# Learned estimates of DFT results for known or invented materials (not simulated directly)

- orthorhombic SrMgFeGa₂ (No. 38): ML-r²SCAN shear elastic modulus 30.8 GPa
- monoclinic ordered Zr₀.₇₅Ti₀.₂₅O₂ (No. 4): ML-r²SCAN incompressibility 191 GPa